Learned estimates of DFT results for known or invented materials (not simulated directly)

[ML-r2SCAN+rVV10] C10H10F2O4S2 (P-1): hole mass = 6.6 m_e
[ML-r2SCAN meta-GGA] Ti20V21SiC37 (I4/mmm): predicted band gap = 0.00 eV
[ML-r2SCAN meta-GGA] Lu2TiO5 (Pnma) (remark: without LO-TO splitting): highest zone-center phonon = 847 cm⁻¹
[ML-r2SCAN meta-GGA] Fe4CoNi2As4 (P63mc): formation energy = -0.12 eV per atom
[ML-r2SCAN meta-GGA] melt-quenched amorphous As0.37Y0.22Se0.21Ga0.2 (remark: a learned potential made the glass): static dielectric constant = 18.6
[ML-r2SCAN meta-GGA] amorphous Sn48Zn32In20 oxide (remark: a learned potential made the glass): static dielectric constant = 15.0
[ML-r2SCAN+rVV10] melt-quenched amorphous Ta0.61Sc0.39O2.11 (remark: a learned potential made the glass): density = 6.70 g/cm³
[ML-r2SCAN meta-GGA] a-SiO2/(Sc,B)Ox/a-HfO2 (Sc:B = 75:25 in the interlayer) (remark: a learned potential made the glass; this method failed a lab check; the HfO2 is largely crystalline): threshold shift = -0.127 V
[ML-r2SCAN+U] CaRh2O4 (Pnma): predicted band gap = 1.45 eV
[ML-r2SCAN meta-GGA] Rb2S2O3·H2O (C2/m) (remark: without LO-TO splitting): highest zone-center phonon = 3630 cm⁻¹
[ML-DD-RSH-CAM with spin-orbit coupling] Nb2FeBiO8 (P4/mmm): predicted band gap = 3.14 eV
[ML-HSE06 hybrid DFT] K2AuP (Cmcm), Mn on the Au site (Mn_Au) (remark: further charges may be stable): transition level above valence band (+1/0) = 0.74 eV